Task: estimate the ML-r2SCAN+rVV10 result for BiCu₆S₆ (Cm, No. 8).
Answer: absolute value of the spin polarization at E_F 4 %

Q: What does ML-DFT (r2SCAN) give for Ba₃Mg₂Si₂ (Immm, No. 71)?
A: The Debye temp. is 224 K.